Predictions of a model fitted to DFT for real and hypothetical materials (not calculations):

With ML-HSE06+SOC, we obtain for an InGaAs (In fraction 0.5625)/In₀.₆₈₇₅Al₀.₃₁₂₅As₀.₅P₀.₅ heterostructure, strained to InP (001) (remark: this method failed a lab check) a valence band offset ΔEv (positive if lower in In₀.₆₈₇₅Al₀.₃₁₂₅As₀.₅P₀.₅) of 0.35 eV.
With ML-HSE06+SOC, we obtain for an InAs/Zn₀.₆₈₇₅Cd₀.₃₁₂₅S₀.₁₂₅Se₀.₆₂₅Te₀.₂₅ heterostructure, strained to Al₀.₂₅Ga₀.₇₅As (001) (remark: this method failed a lab check) a valence band offset ΔEv (positive if lower in Zn₀.₆₈₇₅Cd₀.₃₁₂₅S₀.₁₂₅Se₀.₆₂₅Te₀.₂₅) of 0.70 eV.
Calculations on an InGaAs (In fraction 0.625)/In₀.₅Ga₀.₅As₀.₃₁₂₅Sb₀.₆₈₇₅ heterostructure, strained to GaSb (001) with ML-HSE06+SOC (remark: this method failed a lab check) yield a valence band offset ΔEv (positive if lower in In₀.₅Ga₀.₅As₀.₃₁₂₅Sb₀.₆₈₇₅) of -0.37 eV.
With ML-HSE06+SOC, we obtain for an InGaAs (In fraction 0.125)/MgSe heterostructure, strained to CdS₀.₆₈₇₅Se₀.₃₁₂₅ (001) (remark: this method failed a lab check) a valence band offset ΔEv (positive if lower in MgSe) of 1.92 eV.
Calculations on In0.6875Ga0.3125As0.625P0.375/ZnSe0.8125Te0.1875 on GaP(110) with ML-HSE06+SOC (remark: this method failed a lab check) yield a valence band offset ΔEv (positive if lower in ZnSe₀.₈₁₂₅Te₀.₁₈₇₅) of 0.66 eV.
With ML-HSE06+SOC, we obtain for an Al₀.₃₇₅Ga₀.₆₂₅P₀.₅Sb₀.₅/MgSeTe (Te fraction 0.25) heterostructure, strained to InP (001) (remark: this method failed a lab check) a valence band offset ΔEv (positive if lower in MgSe₀.₇₅Te₀.₂₅) of 1.38 eV.
With ML-HSE06+SOC, we obtain for an In₀.₈₇₅Al₀.₁₂₅As₀.₁₈₇₅P₀.₈₁₂₅/InAsP (P fraction 0.375) heterostructure, strained to InP (001) (remark: this method failed a lab check) a valence band offset ΔEv (positive if lower in InAs₀.₆₂₅P₀.₃₇₅) of -0.35 eV.
With ML-HSE06+SOC, we obtain for Al0.5Ga0.5N/In0.3125Al0.1875Ga0.5N on In0.1875Ga0.8125N(10−10) (remark: this method failed a lab check) a valence band offset ΔEv (positive if lower in In₀.₃₁₂₅Al₀.₁₈₇₅Ga₀.₅N) of -0.24 eV.
With ML-HSE06+SOC, we obtain for In0.375Al0.625P0.9375Sb0.0625/MgS on InP(001) (remark: this method failed a lab check) a valence band offset ΔEv (positive if lower in MgS) of 2.03 eV.
With ML-HSE06+SOC, we obtain for an AlGaSb (Al fraction 0.5)/InGaSb (In fraction 0.4375) heterostructure, strained to InSb (001) (remark: this method failed a lab check) a valence band offset ΔEv (positive if lower in In₀.₄₃₇₅Ga₀.₅₆₂₅Sb) of -0.12 eV.
With ML-HSE06+SOC, we obtain for an InAs/InGaP (In fraction 0.5) heterostructure, strained to GaAs (001) (remark: this method failed a lab check) a valence band offset ΔEv (positive if lower in In₀.₅Ga₀.₅P) of 0.81 eV.
With ML-HSE06+SOC, we obtain for an In₀.₅Al₀.₀₆₂₅Ga₀.₄₃₇₅As₀.₇₅P₀.₂₅/In₀.₃₇₅Ga₀.₆₂₅As₀.₅Sb₀.₅ heterostructure, strained to In₀.₁₂₅Al₀.₈₇₅Sb (001) (remark: this method failed a lab check) a valence band offset ΔEv (positive if lower in In₀.₃₇₅Ga₀.₆₂₅As₀.₅Sb₀.₅) of -0.24 eV.
With ML-HSE06+SOC, we obtain for a Hg₀.₀₆₂₅Mg₀.₉₃₇₅S₀.₃₇₅Se₀.₆₂₅/Hg₀.₀₆₂₅Cd₀.₃₇₅Mg₀.₅₆₂₅S heterostructure, strained to Hg₀.₃₇₅Cd₀.₆₂₅S (001) (remark: this method failed a lab check) a valence band offset ΔEv (positive if lower in Hg₀.₀₆₂₅Cd₀.₃₇₅Mg₀.₅₆₂₅S) of 0.10 eV.
Calculations on In0.75Ga0.25As0.4375P0.5625/In0.6875Al0.3125As on GaP0.375Sb0.625(001) with ML-HSE06+SOC (remark: this method failed a lab check) yield a valence band offset ΔEv (positive if lower in In₀.₆₈₇₅Al₀.₃₁₂₅As) of -0.13 eV.
With ML-HSE06+SOC, we obtain for a SiGe (Ge fraction 0.90625)/Sn heterostructure, strained to Si₀.₀₉₃₇₅Ge₀.₉₀₆₂₅ (110) (remark: this method failed a lab check) a valence band offset ΔEv (positive if lower in Sn) of -0.28 eV.
With ML-HSE06+SOC, we obtain for an In₀.₀₆₂₅Al₀.₁₂₅Ga₀.₈₁₂₅As₀.₇₅P₀.₂₅/AlGaAs (Al fraction 0.375) heterostructure, strained to GaP (001) (remark: this method failed a lab check) a valence band offset ΔEv (positive if lower in Al₀.₃₇₅Ga₀.₆₂₅As) of 0.03 eV.
Calculations on an AlSb/In₀.₁₂₅Al₀.₀₆₂₅Ga₀.₈₁₂₅Sb heterostructure, strained to In₀.₃₁₂₅Ga₀.₆₈₇₅Sb (001) with ML-HSE06+SOC (remark: this method failed a lab check) yield a valence band offset ΔEv (positive if lower in In₀.₁₂₅Al₀.₀₆₂₅Ga₀.₈₁₂₅Sb) of -0.45 eV.
Calculations on an InGaSb (In fraction 0.125)/InAlSb (In fraction 0.4375) heterostructure, strained to InAs (001) with ML-HSE06+SOC (remark: this method failed a lab check) yield a valence band offset ΔEv (positive if lower in In₀.₄₃₇₅Al₀.₅₆₂₅Sb) of 0.16 eV.
Calculations on an In₀.₉₃₇₅Al₀.₀₆₂₅As₀.₈₇₅Sb₀.₁₂₅/CdS₀.₂₅Se₀.₆₈₇₅Te₀.₀₆₂₅ heterostructure, strained to GaSb (001) with ML-HSE06+SOC (remark: this method failed a lab check) yield a valence band offset ΔEv (positive if lower in CdS₀.₂₅Se₀.₆₈₇₅Te₀.₀₆₂₅) of 0.86 eV.
With ML-HSE06+SOC, we obtain for a Ge/In₀.₃₁₂₅Al₀.₆₈₇₅As₀.₁₂₅P₀.₈₇₅ heterostructure, strained to AlAs₀.₈₇₅P₀.₁₂₅ (001) (remark: this method failed a lab check) a valence band offset ΔEv (positive if lower in In₀.₃₁₂₅Al₀.₆₈₇₅As₀.₁₂₅P₀.₈₇₅) of 1.36 eV.
With ML-HSE06+SOC, we obtain for an InP/In₀.₂₅Al₀.₂₅Ga₀.₅As heterostructure, strained to AlAs (110) (remark: this method failed a lab check) a valence band offset ΔEv (positive if lower in In₀.₂₅Al₀.₂₅Ga₀.₅As) of -0.22 eV.
With ML-HSE06+SOC, we obtain for an InGaAs (In fraction 0.9375)/InAsP (P fraction 0.1875) heterostructure, strained to AlSb (001) (remark: this method failed a lab check) a valence band offset ΔEv (positive if lower in InAs₀.₈₁₂₅P₀.₁₈₇₅) of 0.06 eV.
Calculations on In0.75Al0.25As0.4375P0.5625/Cd0.125Mg0.875S on Si(001) with ML-HSE06+SOC (remark: this method failed a lab check) yield a valence band offset ΔEv (positive if lower in Cd₀.₁₂₅Mg₀.₈₇₅S) of 2.19 eV.
Calculations on In0.125Ga0.875N/Al0.25Ga0.75N on AlN(0001) with ML-HSE06+SOC (remark: this method failed a lab check) yield a valence band offset ΔEv (positive if lower in Al₀.₂₅Ga₀.₇₅N) of 0.44 eV.
With ML-HSE06+SOC, we obtain for an InP/AlPSb (Sb fraction 0.3125) heterostructure, strained to GaAs (001) (remark: this method failed a lab check) a valence band offset ΔEv (positive if lower in AlP₀.₆₈₇₅Sb₀.₃₁₂₅) of -0.17 eV.
Calculations on an InAlAs (In fraction 0.4375)/AlAs₀.₈₁₂₅P₀.₁₂₅Sb₀.₀₆₂₅ heterostructure, strained to InP (001) with ML-HSE06+SOC (remark: this method failed a lab check) yield a valence band offset ΔEv (positive if lower in AlAs₀.₈₁₂₅P₀.₁₂₅Sb₀.₀₆₂₅) of 0.01 eV.
Calculations on an InAlAs (In fraction 0.9375)/In₀.₁₂₅Al₀.₈₇₅As₀.₁₈₇₅Sb₀.₈₁₂₅ heterostructure, strained to InAs (001) with ML-HSE06+SOC (remark: this method failed a lab check) yield a valence band offset ΔEv (positive if lower in In₀.₁₂₅Al₀.₈₇₅As₀.₁₈₇₅Sb₀.₈₁₂₅) of -0.22 eV.
Calculations on an InGaP (In fraction 0.625)/GaAsP (P fraction 0.375) heterostructure, strained to GaAs (110) with ML-HSE06+SOC (remark: this method failed a lab check) yield a valence band offset ΔEv (positive if lower in GaAs₀.₆₂₅P₀.₃₇₅) of -0.26 eV.
Calculations on an InAlAs (In fraction 0.5)/AlSb heterostructure, strained to AlAs₀.₇₅Sb₀.₂₅ (001) with ML-HSE06+SOC (remark: this method failed a lab check) yield a valence band offset ΔEv (positive if lower in AlSb) of -0.81 eV.
With ML-HSE06+SOC, we obtain for an InAlAs (In fraction 0.9375)/In₀.₅₆₂₅Ga₀.₄₃₇₅As₀.₆₂₅Sb₀.₃₇₅ heterostructure, strained to InP (001) (remark: this method failed a lab check) a valence band offset ΔEv (positive if lower in In₀.₅₆₂₅Ga₀.₄₃₇₅As₀.₆₂₅Sb₀.₃₇₅) of -0.40 eV.
Calculations on a Si₀.₅₃₁₂₅Ge₀.₄₀₆₂₅Sn₀.₀₆₂₅/MgCdS (Mg fraction 0.25) heterostructure, strained to ZnSe (001) with ML-HSE06+SOC (remark: this method failed a lab check) yield a valence band offset ΔEv (positive if lower in Mg₀.₂₅Cd₀.₇₅S) of 1.83 eV.
Calculations on a GaSb/Al₀.₅Ga₀.₅As₀.₃₁₂₅Sb₀.₆₈₇₅ heterostructure, strained to AlAs₀.₃₇₅Sb₀.₆₂₅ (001) with ML-HSE06+SOC (remark: this method failed a lab check) yield a valence band offset ΔEv (positive if lower in Al₀.₅Ga₀.₅As₀.₃₁₂₅Sb₀.₆₈₇₅) of 0.48 eV.